Task: estimate the ML-r²SCAN result for ordered Ba$_{0.5}$Sr$_{0.5}$ZnSn (P-3m1).
Answer: incompressibility 41.0 GPa

Task: estimate the ML-HSE06 with spin–orbit coupling result for the GaSb$_{0.3125}$As$_{0.6875}$–Al$_{0.25}$Ga$_{0.75}$As$_{0.625}$Sb$_{0.375}$ heterointerface grown on GaAs(110) (remark: this method failed a lab check).
Answer: barrier height for electrons going from GaAs$_{0.6875}$Sb$_{0.3125}$ to Al$_{0.25}$Ga$_{0.75}$As$_{0.625}$Sb$_{0.375}$ 0.11 eV

Task: estimate the ML-r2SCAN+rVV10 result for Cs2Rb2CdPdPbCl12 (P-1) (remark: without LO-TO splitting).
Answer: highest phonon wavenumber at q = 0 (without LO–TO splitting) 315 cm⁻¹

Q: What does ML-r2SCAN with HSE06 band edges give for diamond (110) with a Nb overlayer (remark: this method failed a lab check)?
A: The barrier height Φ$_{Bn}$ is 4.41 eV.

Task: estimate the ML-r²SCAN result for the (110) surface of Ti6Hg2O (Fm-3m).
Answer: work function φ 3.79 eV

Q: What does ML-r²SCAN give for Pd2Zn (Pnma) (remark: without LO-TO splitting)?
A: The highest phonon wavenumber at q = 0 (without LO–TO splitting) is 223 cm⁻¹.

Task: estimate the ML-r2SCAN+U result for Y3SbO7 (Cmcm).
Answer: static ε$_r$ 26.2

Task: estimate the ML-r²SCAN result for FeCuGa$_4$ (I4/mmm).
Answer: electron-phonon resistivity at 300 K 32.9 uOhm cm

Q: What does an ML model of a dielectric-dependent hybrid with spin–orbit coupling give for β-Al1.25Ga0.75O3/β-Al0.25In0.5Ga1.25O3 on β-AlIn0.5Ga0.5O3(010) (remark: this method failed a lab check)?
A: The barrier height for holes going from β-Al$_{1.25}$Ga$_{0.75}$O$_3$ to β-Al$_{0.25}$In$_{0.5}$Ga$_{1.25}$O$_3$ is -0.18 eV.

Task: estimate the ML model of a learned potential result for amorphous Al74Ge26 oxide.
Answer: mass density 3.24 g cm⁻³

Task: estimate the ML-r2SCAN+rVV10 result for RaCaCdAsP (R-3).
Answer: hole effective mass 0.62 m_0

Q: What does an ML model of a dielectric-dependent hybrid with spin–orbit coupling give for CaTiO3/CaTiO3 on SrTiO3(001) (remark: this method failed a lab check)?
A: The barrier height for electrons going from the first layer to the second layer is -0.04 eV.